Surrogate-model predictions

La2O3 (space group P-3m1), rhenium migration by the vacancy mechanism, hexagonal, on La's site, paired with a vacancy of La, charge -3; ML-r2SCAN; activation energy for migration 1.94 eV
cubic BN, Nb on the B site paired with a B vacancy, q = -1; estimated HSE06; migration barrier 3.84 eV
AlN (space group P63mc), vacancy-mediated Mo_Al (V_Al partner) [-2], wurtzite; ML-r2SCAN; migration barrier 3.08 eV
3C-SiC, vacancy-mediated Fe_C (V_C partner) [+1]; ML-estimated HSE06; rate-limiting migration barrier 5.78 eV
AlAs (space group F-43m), C_i [+2], zinc-blende; ML-predicted HSE06; migration barrier 1.01 eV
BeO (space group P63mc), Sr_Be with a neighbouring V_Be, q = -2, wurtzite; ML-estimated HSE06; migration energy 2.53 eV
GeO2, +3 state of the N_O-V_O pair, rutile; ML-predicted r2SCAN; rate-limiting migration barrier 2.25 eV
fluorite-type CaF2, interstitial vanadium diffusion, +3 charge state; ML-predicted HSE06 hybrid DFT; migration barrier 2.06 eV